# Neural-network predictions for known or invented materials

ML-DFT-r2SCAN run on orthorhombic Ni4Co3MnGe4 [Pnnm, no. 58] finished: estimated band gap = 0.00 eV
ML-HSE06 + spin-orbit coupling run on Ga0.625Al0.375Sb/Ga0.9375Al0.0625Sb heterojunction, (110) orientation, at the in-plane lattice constant of GaSb (remark: this method failed a lab check) finished: E_c(Al0.0625Ga0.9375Sb) - E_c(Al0.375Ga0.625Sb) = -0.28 eV
ML-DFT-r2SCAN run on orthorhombic Al4Pt4Ba3 [Immm, no. 71] finished: bare plasma frequency ω_pl = 3.48 eV
ML-DFT-r2SCAN run on orthorhombic CsSi3As3 [Pbam, no. 55], (041) slab finished: energy of hydrogen adsorption with the regularized-restored SCAN (r²SCAN) functional = 0.14 eV
ML-r2SCAN with HSE06 band edges run on cubic MgS (magnesium sulfide) [Fm-3m, no. 225], substitutional Ac impurity at the Mg site (remark: further charges may be stable) finished: (+1/0) charge transition level above the VBM = 3.78 eV
ML-DFT-r2SCAN run on tetragonal Ba2OSe [I-42d, no. 122], (101) slab, from the bulk band edges finished: ionization potential = 3.86 eV
ML-DFT-HSE06 run on amorphous As21Ge11S68 (remark: a learned potential made the glass) finished: estimated E_g (without band tails) = 2.97 eV
ML-r2SCAN+rVV10 run on melt-quenched amorphous B2O3-HfO2-SrO (molar ratio 70.9:15.4:13.7) (remark: a learned potential made the glass) finished: formation energy per atom (E_form) = -2.76 eV/atom
ML-DFT-r2SCAN run on monoclinic C16H14N4O [P21, no. 4] (remark: without LO-TO splitting) finished: top zone-centre optical mode = 3277 cm⁻¹
ML-r2SCAN+rVV10 run on nickel(111) on a lanthanum scandate (100) substrate (remark: this method failed a lab check) finished: work of separation (WoS) = 1.58 J/m2
ML-DFT-r2SCAN run on Ir3Tc/a-HfO2 interface (remark: a learned potential made the glass; this method failed a lab check) finished: EWF = 4.59 eV
ML-DFT-r2SCAN run on rhombohedral BaCaS2O8 [R-3, no. 148] finished: hole effective mass m_p* = 6.2 m_e